cubic zinc sulfide (ZnS) [F-43m], lithium on the zinc site, Δμ at the growth limit of lowest defect ΔHf by ML-r2SCAN with HSE06 band edges (remark: further charges may be stable) => formation energy with Fermi level at valence band top (charge 0) 1.22 eV